a-Si0.8Be0.2O1.8–1L MoSe2 interface / ML-r2SCAN with hybrid band edges (remark: a learned potential made the glass; this method failed a lab check) / conduction-band offset ΔEc (insulator relative to the semiconductor): 2.66 eV
LaRh2 on 4H-SiC(0001) / ML-r2SCAN / specific interface energy γi: 0.91 J m-2
C3H7NO7Zn in P212121 / ML-HSE06 / optical dielectric constant: 2.39
Si0.9375Ge0.03125Sn0.03125/Ga0.5625Al0.4375As, coherently strained to (001)-oriented Si0.5Ge0.5 / ML-HSE06+SOC (remark: this method failed a lab check) / conduction band offset ΔEc (positive if lower in the first layer): 0.65 eV
Lu8Mo11ReAs24 in Pmn21 / ML-r2SCAN / predicted Eg: 0.00 eV
mercury diiodide in P1 / ML-r2SCAN+rVV10 / shear modulus: 5.3 GPa
CaMgIn3 in I-4m2, neutral vacant Mg site, Mg-rich / ML-r2SCAN / ΔEf: 0.70 eV
RbKSn2O3 in R-3m, (0001) surface / ML-r2SCAN+rVV10 / ionization potential: 2.79 eV
Sc2Rh3Si2 in Pbam, neutral Si vacancy, Si-rich / ML-r2SCAN / ΔEf: 3.26 eV
NiAuRh in F-43m / ML-r2SCAN (remark: without LO-TO splitting) / maximum zone-center phonon frequency (no LO-TO splitting): 213 cm^-1
ZnCu2Te3 in Imm2, (100) face / ML-r2SCAN / surface energy per unit area: 0.37 J m-2
RuAl contact to Si (001), with interfacial Zn / ML-r2SCAN with HSE06 band edges (remark: this method failed a lab check) / n-SBH: 0.66 eV